Q: What does ML-r2SCAN+rVV10 give for a neutral Te vacancy defect in orthorhombic Ac$_4$AsTe$_3$ [Cmmm] (Te-rich conditions)?
A: The defect formation energy (no ionic relaxation) is 4.5 eV.

Task: estimate the ML-r2SCAN+U result for rhombohedral SrPd(CO$_3$)$_2$ [R$\bar{3}$].
Answer: conduction-band effective mass parallel to the ab plane 7 m₀

Q: What does ML-r²SCAN give for tetragonal AuAlSiSe$_4$ [I$\bar{4}$]?
A: The highest e$_{31}$,f under substrate clamping is 0.25 C/m2.

Q: What does ML-r²SCAN give for BaZnIn2Al [I4mm]?
A: The min. plasma freq. is 3.7 eV.

Q: What does ML-r2SCAN+rVV10 give for orthorhombic La$_3$CrSe$_6$ [Pnnm]?
A: The vibrational contribution to the free energy at 50 K is 24 meV atom⁻¹.

Task: estimate the ML-r2SCAN+U result for monoclinic La$_2$NiSnO$_6$ [P2$_1$/c].
Answer: width of the magnon spectrum 5 meV

Task: estimate the ML-r²SCAN result for orthorhombic SO$_2$C$_2$ [Cmce] (at 300 kelvin).
Answer: κ$_L$,c 2.6 W m-1 K-1

Q: What does ML-r2SCAN+rVV10 give for tetragonal CaCd$_2$ZnSe$_4$ [I$\bar{4}$]?
A: The minimum lattice contribution to the thermal conductivity is 0.39 W m-1 K-1.

Q: What does ML-r2SCAN shifted to the HSE06 gap give for orthorhombic NpCd$_3$F$_{10}$ [Pbca]?
A: The n(0) is 1.58.

Task: estimate the ML-r²SCAN result for ZrTiAs [I4/mmm].
Answer: interband ε$_2$ at 3 eV 12

Task: estimate the ML-r²SCAN result for triclinic TiIn$_4$Cu$_5$ [P$\bar{1}$].
Answer: C$_{abs}$/V of a small sphere in water (400–700 nm) 11 μm²/μm³

Q: What does ML-r2SCAN+rVV10 give for orthorhombic V$_3$InAs [Pmmm]?
A: The energy by which FM order is favored over the best competing order is -116 meV per magnetic atom.

Q: What does ML-r²SCAN give for Sc2GaSi2 [P4/mbm]?
A: The wavelength of the dip in reflectivity is 517 nm.

Task: estimate the ML-r²SCAN result for orthorhombic Sc$_5$Pt$_2$As [Amm2].
Answer: min. plasma freq. 1.3 eV

Task: estimate the ML-r²SCAN result for monoclinic Cd$_2$(SO$_4$)(OH)$_2$ [C2/c].
Answer: total infrared intensity 6066 km/mol

Q: What does ML-r²SCAN give for orthorhombic CaIrGeSn$_2$ [Pbam]?
A: The min. plasma freq. is 2.8 eV.